Estimates from a network trained on simulations for materials that may not exist:

We ran ML-r²SCAN+rVV10 with HSE06 band edges on a Fd-3m MgCu2(110) contact on P21/m HfS3(001) (remark: this method failed a lab check) and found that its n-type Schottky barrier height is 0.21 eV.